Estimated by a model fitted to DFT

ML-r²SCAN+rVV10 predicts that a cubic CoSi₂(111)/hexagonal Ta₂AlC(0001) junction has a work of separation of 4.5 J m-2.
ML-r²SCAN+rVV10 gives an orthorhombic BaMgF₄(010)/perovskite CaSnO₃(100) junction a work of separation of 1.01 J m-2.
ML-r²SCAN+rVV10 predicts that a cubic VN(100)/L-Mg₂NF(001) junction (remark: this method failed a lab check: work of separation) has a work of separation of 2.37 J m-2.
ML-r²SCAN+rVV10 predicts that a rhombohedral Pd₂₀Te₇(011̄2)/orthorhombic LaRh(001) junction has a work of separation of 2.72 J m-2.
ML-r²SCAN+rVV10 gives a monoclinic CuAl(001)/β-KBiS₂(101̄4) junction (remark: this method failed a lab check: work of separation) a work of separation of 1.15 J m-2.
ML-r²SCAN+rVV10 gives an antiperovskite K₃AuO(100)/trigonal GeO₂(101̄1) junction a work of separation of 1.15 J m-2.
ML-r²SCAN+rVV10 predicts that Im-3m Cr(111) on Fd-3m LaMg2(111) has a work of separation of 2.4 J m-2.
ML-r²SCAN+rVV10 gives P4/mmm MnIr(112) on Cmcm ScGe(001) a work of separation of 3.47 J m-2.
ML-r²SCAN+rVV10 predicts that Cmcm BaZnOS(110) on I4/mmm Sm2O2Te(101) has a work of separation of 1.38 J m-2.
ML-r²SCAN+rVV10 gives Na(110) bonded to ZrSi(111) (remark: this method has passed no lab check, and failed one on pairs that react) a work of separation of 1.09 J m-2.
ML-r²SCAN+rVV10 predicts that a cubic Si(110)/cubic BeS(110) junction has a work of separation of 0.9 J m-2.
ML-r²SCAN+rVV10 predicts that an antifluorite Mg₂Si(110)/marcasite-type OsSb₂(010) junction has a work of separation of 1.35 J m-2.
ML-r²SCAN+rVV10 predicts that a TiSi₂(021) [Cmcm]/InSe(0001) [P6₃/mmc] junction (remark: this method failed a lab check: work of separation) has a work of separation of 0.27 J m-2.
ML-r²SCAN+rVV10 gives a cubic VH₂(111)/cubic ScS(100) junction a work of separation of 1.09 J m-2.
ML-r²SCAN+rVV10 gives a trigonal Sc₂C(011̄1)/fcc Co(100) junction a work of separation of 3.19 J m-2.
ML-r²SCAN+rVV10 gives Tl(0001) bonded to Sn-terminated CaSnO₃(010) (remark: this method failed a lab check: a work of adhesion's change between two substrates) a work of separation of 0.91 J m-2.